The numbers that follow are not calculations or measurements: all are machine-learned estimates of what the specified method would give. Some random noise has been added.

The binding energy (neutral pair relative to its separate neutral parts, positive if bound) obtained with surrogate HSE06 for the Pt_i defect with interstitial H as its nearest neighbour in bulk 2H-WSe2 is 1.3 eV.
For one Bi atom in place of a host Sb atom with one Cu atom in an interstitial position as its nearest neighbour in zinc-blende GaSb, surrogate HSE06 gives the binding energy (cost of moving the two defects far apart, all species neutral) as 0.3 eV.
For reference, the surrogate HSE06 defect binding energy (pair and separate parts all uncharged, positive means bound) for F at a site normally held by O paired with one Sb atom in place of a host O atom at nearest-neighbour distance in Ga2O3 (C2/m) is 1.4 eV.
With exchange and correlation described by surrogate HSE06, the complex binding energy (sum of the two neutral formation energies minus that of the neutral pair) for the 1NN complex of Zn at an interstitial site with the Co interstitial in zinc-blende ZnSe is 1.5 eV.
The surrogate HSE06 value of the pair binding energy for one H atom in place of a host N atom adjacent to the Ti_i defect in bulk hexagonal BN (remark: all defects neutral) is about 3.75 eV.
In surrogate HSE06, the defect-defect binding energy associated with the first-neighbour pair formed by the F_i defect and the O_i defect in ZnS (F-43m) (remark: all defects neutral) is 1.43 eV.
Here the binding energy for the Cu interstitial directly beside the Zn interstitial in wurtzite BeO (remark: all defects neutral) is given by surrogate HSE06 as 0.54 eV.
Next is Bi on the Hf sublattice immediately neighbouring Bi occupying one O site in HfSiO4, where surrogate HSE06 puts the pair binding energy (neutral charge states, negative if unbound) at 5.6 eV.
Question: For the nearest-neighbour pair of the Pt-on-La substitution and one Ga atom in place of a host La atom in LaAlO3 (R-3c), what is the binding energy (separated minus paired, all defects neutral) in surrogate HSE06? Answer: 1.3 eV.
For one In atom in place of a host W atom next to one Br atom in place of a host S atom in monolayer WS2 (remark: all defects neutral), surrogate HSE06 gives the pairwise binding energy as 2.5 eV.
Using surrogate HSE06, we find that the binding energy (neutral pair relative to its separate neutral parts, positive if bound) for a vacancy on the O sublattice as a nearest neighbour of the Pd_Si substitutional defect in α-quartz SiO2 is about 4.5 eV.
The surrogate HSE06 value of the pair binding strength (energy by which the neutral pair lies below its separate neutral constituents) for an extra Hf atom between lattice sites directly beside one Nb atom in an interstitial position in GaAs is 1.5 eV.
According to surrogate HSE06, the defect-pair binding energy for rutile TiO2 containing Se at a site normally held by O and an extra Mo atom between lattice sites as nearest neighbours (remark: all defects neutral) equals 0.0 eV.
What does surrogate HSE06 give for the pairwise binding energy of Nb at a site normally held by Y in the first coordination shell of a single Bi atom replacing O in bixbyite Y2O3 (remark: all defects neutral)? 3.6 eV.
According to surrogate HSE06, the binding energy (cost of moving the two defects far apart, all species neutral) for Br substituting for N next to Ag at a site normally held by Si in Si3N4 equals about 7.46 eV.
The surrogate HSE06 neutral-pair binding energy (positive when the pair is more stable than its separate neutral parts) for Sb substituting for S adjacent to Si substituting for S in zinc-blende ZnS is 1.82 eV.
